Estimated by a model fitted to DFT

monoclinic hafnium oxide, iron–hafnium defect pair (Fe_Hf–Hf_O) / ML-predicted HSE06 hybrid DFT / complex binding energy for EF = Ev + Eg/2 (positive means attraction): 3.21 eV